Neural-network predictions for possibly hypothetical materials (not calculations):

We ran ML-r2SCAN on Ni5Ga (Cmmm) and found that its formation energy is -0.2 eV/atom.
We ran ML-HSE06 on barium at the silver position in Ag$_2$InAlO$_4$ (P$\bar{3}$m1, no. 164) (remark: further charges may be stable) and found that its transition level above valence band (+1/0) is 2.0 eV.
We ran ML-r²SCAN+U+rVV10 on the (10-1) surface of Na2VHO2 (C2/m) and found that its surface energy is 0.7 J/m2.
We ran an ML model of a dielectric-dependent hybrid + SOC on a LaYO$_3$/K$_{0.5}$Ag$_{0.5}$NbO$_3$ heterostructure, coherently strained to (001)-oriented SrZr$_{0.25}$Ti$_{0.75}$O$_3$ (remark: this method failed a lab check) and found that its hole barrier from the first layer into the second is -0.5 eV.
We ran ML-r²SCAN+rVV10 with HSE06 band edges on carbon at the sulfur position in ordered W$_{0.5}$Mo$_{0.5}$S$_2$ (P$\bar{6}$m2, no. 187) (remark: further charges may be stable) and found that its transition level above valence band (0/-1) is 0.5 eV.
We ran ML-r2SCAN on Sc2Pd4ZnMg (R-3m) and found that its bulk modulus is 124 GPa.
We ran an ML model of the study of adsorption in HSE06 (starting from r²SCAN's structures) on the (1 1 0) surface plane of SrNi$_2$Ga$_2$ (P4/nmm, no. 129) and found that its adsorption energy of S by HSE06 is -2.2 eV.
We ran ML-r²SCAN+rVV10 with HSE06 band edges on the sulfur self-interstitial in KDyS$_2$ (R$\bar{3}$m, no. 166) (in the growth that favours it most) (remark: further charges may be stable) and found that its formation energy with Fermi level in mid gap is 1.6 eV.
We ran ML-r2SCAN on the (10$\bar{1}$4) surface plane of ScTi$_3$V$_2$C$_6$ (R$\bar{3}$m, no. 166) and found that its surface energy is 1.5 J/m2.
When LaNi$_2$Ge$_2$ (P4/nmm, no. 129) is calculated with ML-r2SCAN, the resistivity at 300 K is 35 μΩ cm.
We ran ML-r²SCAN with HSE06 band edges on vanadium at the scandium position in LaScO$_3$ (Pnma, no. 62) (in the growth that favours it most) (remark: further charges may be stable) and found that its formation energy with Fermi level in mid gap is 0.2 eV.
We ran ML-r²SCAN+rVV10 on K$_2$S$_3$(110) covered by WSi$_2$(001) (remark: this method failed a lab check) and found that its work of separation is 1.0 J/m².
When interstitial Sb in Ag2HgSiS4 (Pmn21) (in the growth that favours it most) is calculated with ML-r²SCAN with HSE06 band edges (remark: further charges may be stable), the formation energy with Fermi level in mid gap is 1.8 eV.
When amorphous 53.8Al$_2$O$_3$-29.2TiO$_2$-16.9SrO (mol%) is calculated with ML-r²SCAN+rVV10 (remark: a learned potential made the glass), the density is 3.5 g/cm³.
When Cs$_2$Mg$_4$SiF$_{14}$ (C2/m, no. 12) is calculated with ML-HSE06, the electronic permittivity is 1.9.
We ran ML-r2SCAN on a dilute solid solution of silver in fcc Rh and found that its heat of solution from its element is 1.1 eV.